Estimated by a model fitted to DFT

formula  method  remark  work of separation W_sep [J m⁻²]
Co₂MnGe(110) on a PtSi(101) substrate  ML-predicted r2SCAN+rVV10  -  3.25
WSi₂(101)/Re(0001) interface  ML-predicted r2SCAN+rVV10  this method has passed no lab check, and failed one on pairs that react  4.52
V₃B₄(001) on a Cs₂P₃(111) substrate  ML-predicted r2SCAN+rVV10  this method failed a lab check: work of separation  1.12
Cmcm CaAg(111) on P-6m2 WC(10-10)  ML-predicted r2SCAN+rVV10  -  2.39
KLaTe₂(0001) on a TeO₃(011̄2) substrate  ML-predicted r2SCAN+rVV10  -  0.88
HfSi₂(010) on a MgGeO₃(110) substrate  ML-predicted r2SCAN+rVV10  this method failed a lab check: work of separation  1.37
Na(111) on a Ti₃AlN(110) substrate  ML-predicted r2SCAN+rVV10  -  1.17
VFeSb(100) on a LiH(100) substrate  ML-predicted r2SCAN+rVV10  -  1.24
I41/amd Sn(110) on Pbca ZnSb(010)  ML-predicted r2SCAN+rVV10  this method failed a lab check: work of separation  0.85
NiAl(110) on a Ca₃SiO(100) substrate  ML-predicted r2SCAN+rVV10  this method failed a lab check: work of separation  1.29
ZrGe(110) on a MoB₂(101̄4) substrate  ML-predicted r2SCAN+rVV10  -  2.7
Y₅Ge₃(0001) on a ThNi₂(0001) substrate  ML-predicted r2SCAN+rVV10  -  3.28
P-6m2 MoC(10-10) on I41/amd WB(001)  ML-predicted r2SCAN+rVV10  -  4.92
GaAs(110) on a SrCN₂(112̄0) substrate  ML-predicted r2SCAN+rVV10  -  0.82
PrH₂(110) on a CaGeN₂(001) substrate  ML-predicted r2SCAN+rVV10  this method failed a lab check: work of separation  2.08
NiB(111) on a Ni₃Sn₄(001) substrate  ML-predicted r2SCAN+rVV10  -  2.35
MgGeP₂(001) on a MgMoN₂(101̄2) substrate  ML-predicted r2SCAN+rVV10  -  1.99
PtSb(101̄0) on a NbSb₂(001) substrate  ML-predicted r2SCAN+rVV10  -  1.81
Fm-3m HfC(100) on C2/m TaSb2(10-1)  ML-predicted r2SCAN+rVV10  -  0.87
Ti₂N(101)/Pd(001) interface  ML-predicted r2SCAN+rVV10  this method has passed no lab check, and failed one on pairs that react  4.05
LuMg(110) on a BaCu₂S₂(001) substrate  ML-predicted r2SCAN+rVV10  this method failed a lab check: work of separation  2.78
Cmcm LaRh(010) on Pm-3m NdCd(110)  ML-predicted r2SCAN+rVV10  -  1.5
Mo₂N(001)/Ta(110) interface  ML-predicted r2SCAN+rVV10  this method has passed no lab check, and failed one on pairs that react  4.5
Ti(101̄1) on a Ta₂N(0001) substrate  ML-predicted r2SCAN+rVV10  -  6.16
R-3m RbNdSe2(10-14) on R-3m B6As(10-11)  ML-predicted r2SCAN+rVV10  -  0.98
Nb₂C(011̄2)/Cu(001) interface  ML-predicted r2SCAN+rVV10  this method has passed no lab check, and failed one on pairs that react  3.17
Ta₂Ni(110) on an Er(0001) substrate  ML-predicted r2SCAN+rVV10  -  3.88
PtIn₂(110) on a SnSe(100) (Pnma) substrate  ML-predicted r2SCAN+rVV10  this method failed a lab check: work of separation  0.84
NdCd(111) on a SiC₂N₄(111) substrate  ML-predicted r2SCAN+rVV10  this method failed a lab check: work of separation  1.69
LiGa(111) on a Tl₂PtCl₆(111) substrate  ML-predicted r2SCAN+rVV10  this method failed a lab check: work of separation  1.39
Gd₂BiO₂(101) on a Fe₄N(100) substrate  ML-predicted r2SCAN+rVV10  -  2.37
ThN(111) on a CdTe(111)B substrate  ML-predicted r2SCAN+rVV10  this method failed a lab check: work of separation  1.76